Machine-learning estimates, not calculations

With estimated HSE06, we obtain for a single Si vacancy adjacent to the Re_Ge substitutional defect in zinc-blende SiGe (an ordered alloy) (remark: shallow levels aren't counted) a -1/-2 charge-state transition energy above the VBM of 1.06 eV.